Compound & Space group & Method & Volume-normalised absorption cross-section of a small spherical particle in water over 700–1350 nm [μm²/μm³] \\
\hline
Y2CoGe3 & No. 191 & ML-DFT (r2SCAN) & 5.10 \\